Crystal, Theory, Remark, W_sep [J/m^2]
Fd-3m Si(100) on an Immm Li2PdO2(001) substrate, ML-r²SCAN+rVV10, this method failed a lab check, 1.59
Fm-3m LiF(100) on a R-3m RbDyO2(0001) substrate, ML-r²SCAN+rVV10, this method failed a lab check, 0.12